Properties predicted by machine learning (not calculations):

At the ML-r2SCAN+rVV10 with HSE06 band edges level, rhombohedral RbYS2 (0001)/hexagonal GaN (10-10) shows a valence band discontinuity ΔE_v (positive if higher in RbYS2) of 2.6 eV.

At the ML-r2SCAN+rVV10 with HSE06 band edges level, P42/nmc HfO2(100) on Pn-3m SiC2N4(100), fit 2 shows a valence band discontinuity ΔE_v (positive if higher in HfO2) of -1.1 eV.

At the ML-r2SCAN+rVV10 with HSE06 band edges level, P63/mmc WSe2(0001) on R-3 MgPdF6(0001) shows a valence band discontinuity ΔE_v (positive if higher in WSe2) of 3.6 eV.

At the ML-r2SCAN+rVV10 with HSE06 band edges level, cubic K2SiF6 (111)/hexagonal CdSe (11-20) shows a valence band discontinuity ΔE_v (positive if higher in K2SiF6) of -4.0 eV.

According to ML-r2SCAN+rVV10 with HSE06 band edges, zinc-blende AgI (110)/tetragonal SnO2 (110) has a valence band discontinuity ΔE_v (positive if higher in AgI) of 2.4 eV.

According to ML-r2SCAN+rVV10 with HSE06 band edges, P-4m2 InGaAs2(100) [zincblende (110)] on P21/c La2Si2O7(001) has a valence band discontinuity ΔE_v (positive if higher in InGaAs2) of 3.4 eV.

According to ML-r2SCAN+rVV10 with HSE06 band edges, orthorhombic AlGaN2 (110) [wurtzite (10-10)]/trigonal CaI2 (0001) has a valence band discontinuity ΔE_v (positive if higher in AlGaN2) of 0.4 eV.

According to ML-r2SCAN+rVV10 with HSE06 band edges, trigonal SrSb2O6 (10-12)/monoclinic Nb2O5 (100) has a valence band discontinuity ΔE_v (positive if higher in SrSb2O6) of -0.6 eV.

At the ML-r2SCAN+rVV10 with HSE06 band edges level, tetragonal MgH2 (101)/monoclinic Ta2O5 (110) shows a valence band discontinuity ΔE_v (positive if higher in MgH2) of 1.2 eV.

According to ML-r2SCAN+rVV10 with HSE06 band edges, cubic NaCl (100)/rhombohedral Cs2O (0001) has a valence band discontinuity ΔE_v (positive if higher in NaCl) of -5.2 eV.

According to ML-r2SCAN+rVV10 with HSE06 band edges, cubic GeTe (100)/tetragonal SrMoO4 (001) has a valence band discontinuity ΔE_v (positive if higher in GeTe) of 4.3 eV.

At the ML-r2SCAN+rVV10 with HSE06 band edges level, orthorhombic Au2O3 (100)/orthorhombic SiS2 (110), coincidence cell 2 shows a valence band discontinuity ΔE_v (positive if higher in Au2O3) of 0.3 eV.

At the ML-r2SCAN+rVV10 with HSE06 band edges level, cubic GaAs (110)/tetragonal La2O2Te (103) shows a valence band discontinuity ΔE_v (positive if higher in GaAs) of 0.2 eV.

According to ML-r2SCAN+rVV10 with HSE06 band edges, zircon-type YVO4 (100)/cubic La2Hf2O7 (110) has a valence band discontinuity ΔE_v (positive if higher in YVO4) of -1.0 eV.

At the ML-r2SCAN+rVV10 with HSE06 band edges level, rhombohedral MgAl2Se4 (0001)/rhombohedral CdCN2 (11-20), coincidence cell 3 shows a valence band discontinuity ΔE_v (positive if higher in MgAl2Se4) of -0.2 eV.

At the ML-r2SCAN+rVV10 with HSE06 band edges level, defect chalcopyrite ZnAl2Te4 (100)/cubic CuI (100) shows a valence band discontinuity ΔE_v (positive if higher in ZnAl2Te4) of -0.7 eV.

At the ML-r2SCAN+rVV10 with HSE06 band edges level, cubic SnTe (100)/tetragonal K2PtCl4 (201) shows a valence band discontinuity ΔE_v (positive if higher in SnTe) of 2.5 eV.

At the ML-r2SCAN+rVV10 with HSE06 band edges level, cubic LiCl (100)/orthorhombic AlO2H (100) shows a valence band discontinuity ΔE_v (positive if higher in LiCl) of 0.5 eV.

At the ML-r2SCAN+rVV10 with HSE06 band edges level, Fd-3m Ca2Ta2O7(100) on P3221 SiO2(10-10) shows a valence band discontinuity ΔE_v (positive if higher in Ca2Ta2O7) of 2.9 eV.

At the ML-r2SCAN+rVV10 with HSE06 band edges level, C2/c ZrMo2O8(20-1) on C2/m MnPS3(001) shows a valence band discontinuity ΔE_v (positive if higher in ZrMo2O8) of -2.4 eV.

At the ML-r2SCAN+rVV10 with HSE06 band edges level, cubic CaF2 (111)/low-pressure Mg3BN3 (10-10) shows a valence band discontinuity ΔE_v (positive if higher in CaF2) of -5.3 eV.

According to ML-r2SCAN+rVV10 with HSE06 band edges, Fdd2 Ba3P4(010) on P-3m1 La2O2Se(0001) has a valence band discontinuity ΔE_v (positive if higher in Ba3P4) of 1.2 eV.

At the ML-r2SCAN+rVV10 with HSE06 band edges level, tetragonal ZnGa2Se4 (001)/B1 CdO (100) shows a valence band discontinuity ΔE_v (positive if higher in ZnGa2Se4) of 0.9 eV.

At the ML-r2SCAN+rVV10 with HSE06 band edges level, tetragonal InGaAs2 (100) [zincblende (110)]/orthorhombic Zn2SnO4 (001) [spinel (100)] shows a valence band discontinuity ΔE_v (positive if higher in InGaAs2) of 2.3 eV.